Surrogate-model predictions

TaSi2 (10-10) (P6_422) deposited on MoB (001) (I4_1/amd) by ML-predicted r2SCAN+rVV10 → interface separation energy 3.5 J/m2
ScNi2 (100) (Fd-3m) deposited on RuSi (100) (P2_13) by ML-predicted r2SCAN+rVV10 (remark: this method failed a lab check: work of separation) → interface separation energy 4.7 J/m2
TiAl (001) (P4/mmm) deposited on NdHg (110) (Pm-3m) by ML-predicted r2SCAN+rVV10 → interface separation energy 2.76 J/m2
Cmcm TaB(001) on P63/mmc Tm(0001) by ML-predicted r2SCAN+rVV10 → interface separation energy 3.76 J/m2
Zr (0001) on Mo-terminated MoB2 (0001) by ML-predicted r2SCAN+rVV10 (remark: this method has passed no lab check, and failed one on pairs that react) → work of interfacial separation per unit area 4.15 J/m2
NiTe2 (0001) (P-3m1) deposited on NbAs2 (001) (C2/m) by ML-predicted r2SCAN+rVV10 → interface separation energy 1.59 J/m2
MgF2 (110) (P4_2/mnm) deposited on ZrO2 (111) (Fm-3m) by ML-predicted r2SCAN+rVV10 → interface separation energy 0.85 J/m2
YGe3 (010) (Cmcm) deposited on ZrTe (10-11) (P-6m2) by ML-predicted r2SCAN+rVV10 → interface separation energy 2.42 J/m2
VP (10-10) (P6_3/mmc) deposited on SrTa4O11 (10-12) (P6_322) by ML-predicted r2SCAN+rVV10 (remark: this method failed a lab check: work of separation) → interface separation energy 1.03 J/m2
Pd3Sn (100) (Pm-3m) deposited on VP (10-10) (P6_3/mmc) by ML-predicted r2SCAN+rVV10 → interface separation energy 3.25 J/m2
Nd2S3 (101) (Pnma) deposited on ZnSe (110) (F-43m) by ML-predicted r2SCAN+rVV10 → interface separation energy 0.5 J/m2
Ni3Se2 (10-11) (R32) deposited on MoO3 (100) (Pnma) by ML-predicted r2SCAN+rVV10 (remark: this method failed a lab check: work of separation) → interface separation energy 0.59 J/m2
SmRh (111) (Pm-3m) deposited on Si2N2O (100) (Cmc2_1) by ML-predicted r2SCAN+rVV10 (remark: this method failed a lab check: work of separation) → interface separation energy 3.29 J/m2
Pt2Ge (11-21) (P-62m) deposited on NiSi (111) (Pnma) by ML-predicted r2SCAN+rVV10 → interface separation energy 3.16 J/m2
P63/mmc Ru(0001) on P41212 TeO2(101) by ML-predicted r2SCAN+rVV10 (remark: this method failed a lab check: work of separation) → interface separation energy 1.41 J/m2
Mg (0001) on KBr (001) by ML-predicted r2SCAN+rVV10 (remark: this method failed a lab check: a work of adhesion's change between two substrates) → work of interfacial separation per unit area 0.19 J/m2
Amm2 BaTiO3(100) on I-42m Cu2CdSnS4(001) by ML-predicted r2SCAN+rVV10 → interface separation energy 0.87 J/m2
Ti2AlN (0001) (P6_3/mmc) deposited on Bi4Te3 (01-15) (R-3m) by ML-predicted r2SCAN+rVV10 (remark: this method failed a lab check: work of separation) → interface separation energy 2.73 J/m2
LaPt2 (111) (Fd-3m) deposited on Ba5Nb4O15 (0001) (P-3m1) by ML-predicted r2SCAN+rVV10 (remark: this method failed a lab check: work of separation) → interface separation energy 2.05 J/m2
F-43m LuNiSb(110) on Fd-3m Lu2Sn2O7(110) by ML-predicted r2SCAN+rVV10 → interface separation energy 1.92 J/m2
NbTe2 (20-1) (C2/m) deposited on Co (100) (Fm-3m) by ML-predicted r2SCAN+rVV10 → interface separation energy 1.48 J/m2
Ru2Si (010) (Pnma) deposited on YB4 (100) (P4/mbm) by ML-predicted r2SCAN+rVV10 → interface separation energy 2.99 J/m2
NaInS2 (10-14) (R-3m) deposited on Rb2S3 (110) (Cmc2_1) by ML-predicted r2SCAN+rVV10 → interface separation energy 0.33 J/m2
Pt3Si (11-1) (C2/m) deposited on Ta2GaC (0001) (P6_3/mmc) by ML-predicted r2SCAN+rVV10 → interface separation energy 5.4 J/m2